| compound | theory | unrelaxed work of separation [J/m²] |
|---|---|---|
| monolayer PtS2 on TaC(100) | ML-r2SCAN+rVV10 | 1.27 |
| single-layer MoSi₂N₄ contacted by Co(10-10) | ML-r2SCAN+rVV10 | 0.55 |
| single-layer GeSe contacted by Ru(10-11) | ML-r2SCAN+rVV10 | 3.70 |
| monolayer GaSe on ZrN(100) | ML-r2SCAN+rVV10 | 1.21 |